Surrogate-model predictions

Q: What does ML-r²SCAN give for Sb_i migration in Cu2O (Pn-3m) (cuprite, q = +3)?
A: The migration barrier is 1.02 eV.

Q: What does ML-estimated HSE give for a complex of substitutional Al on the Hf site and Cu at an interstitial site in monoclinic HfO2 (remark: shallow levels aren't counted)?
A: The transition level above valence band (0/-2) is 5.15 eV.

Q: What does ML-estimated HSE give for a complex of substitutional C on the O site and substitutional Ta on the Zr site in HfZrO4 (Pc) (chemically ordered alloy) (remark: shallow levels aren't counted)?
A: The transition level below conduction band (+5/+3) is 3 eV.

Q: What does ML-estimated HSE give for a complex of substitutional As on the C site and K at an interstitial site in 4H-SiC (remark: shallow levels aren't counted)?
A: The transition level above valence band (+2/0) is 2.99 eV.

Task: estimate the ML-HSE result for a complex of substitutional C on the As site and substitutional Y on the Ga site in zinc-blende GaAs (F-43m).
Answer: binding energy (positive if they attract) (between neutral defects) 0.31 eV

Task: estimate the estimated HSE result for a complex of substitutional Zn on the Ga site and C at an interstitial site in β-Ga2O3 (C2/m).
Answer: binding energy (positive if they attract) (Fermi level at the host's own trapped hole's level) 0.58 eV

Q: What does estimated HSE give for a complex of substitutional B on the Al site and Cu at an interstitial site in α-Al2O3 (R-3c) (remark: shallow levels aren't counted)?
A: The transition level above valence band (0/-1) is 6.39 eV.

Q: What does surrogate HSE give for a complex of O at an interstitial site and vanadium at an interstitial site in diamond cubic Si (Fd-3m)?
A: The binding energy (positive if they attract) (Fermi level at the valence band's top) is 0.58 eV.

Task: estimate the ML-predicted r²SCAN result for vacancy-mediated Be diffusion on the Ti sublattice in TiO2 (P42/mnm) (rutile, q = -6).
Answer: migration barrier 1.5 eV

Task: estimate the ML-predicted HSE result for a complex of substitutional Ag on the Ga site and the N self-interstitial in wurtzite GaN (P63mc) (remark: shallow levels aren't counted).
Answer: transition level above valence band (+2/+1) 0.36 eV

Task: estimate the ML-estimated HSE result for Ga on Al's site next to Nb on Al's site in wurtzite AlN (P63mc).
Answer: binding energy (positive if they attract) (Fermi level at the valence band's top) 0 eV

Q: What does surrogate HSE give for Be on C's site next to interstitial Li in C (Fd-3m) (remark: shallow levels aren't counted)?
A: The transition level above valence band (0/-1) is 1.23 eV.

Task: estimate the ML-HSE result for a complex of substitutional Cl on the N site and substitutional In on the B site in c-BN (remark: shallow levels aren't counted).
Answer: transition level below conduction band (+2/+1) 1.29 eV

Task: estimate the ML-HSE result for P on In's site next to interstitial H in bixbyite In2O3 (Ia-3) (remark: shallow levels aren't counted).
Answer: transition level above valence band (+3/+1) 2.05 eV

Q: What does ML-HSE give for a complex of substitutional Ba on the La site and Co at an interstitial site in hexagonal La2O3?
A: The binding energy (positive if they attract) (Ba_La(-1) + Co_i(+2) → Ba_La–Co_i(+1)) is 0.47 eV.

Task: estimate the ML-predicted HSE result for a complex of substitutional Hf on the Ga site and substitutional Te on the P site in 3C-GaP.
Answer: binding energy (positive if they attract) (Hf_Ga(+1) + Te_P(+1) → Hf_Ga–Te_P(+2)) -0.44 eV

Task: estimate the estimated r²SCAN result for Cr_i migration in ZnTe (F-43m) (zinc-blende, q = +2).
Answer: migration barrier 0.55 eV

Q: What does estimated HSE give for a complex of substitutional Cl on the Se site and substitutional Na on the W site in 2H-WSe2 (remark: shallow levels aren't counted)?
A: The transition level above valence band (-1/-2) is 0.77 eV.

Q: What does surrogate HSE give for a complex of substitutional Mg on the Sc site and substitutional S on the O site in cubic Sc2O3?
A: The binding energy (positive if they attract) (between neutral defects) is 1.69 eV.

Q: What does ML-estimated HSE give for a complex of substitutional As on the Si site and substitutional Ca on the Si site in quartz (SiO2) (P3221)?
A: The binding energy (positive if they attract) (Fermi level at the conduction band's bottom) is -1.19 eV.

Q: What does surrogate r²SCAN give for La migration by the vacancy mechanism in Cu (Fm-3m) (fcc, on Cu's site, paired with a vacancy of Cu)?
A: The migration barrier is 1.2 eV.

Q: What does ML-estimated HSE give for a complex of substitutional Hf on the Zn site and substitutional N on the O site in wurtzite ZnO?
A: The binding energy (positive if they attract) (Hf_Zn(+2) + N_O(-1) → Hf_Zn–N_O(+1)) is 1.45 eV.

Task: estimate the ML-predicted r²SCAN result for Fe_i migration in Ge (Fd-3m) (diamond-cubic, q = +3).
Answer: migration barrier 0.58 eV

Task: estimate the ML-HSE result for a complex of substitutional Mg on the Zr site and Co at an interstitial site in m-ZrO2.
Answer: binding energy (positive if they attract) (between neutral defects) 5.53 eV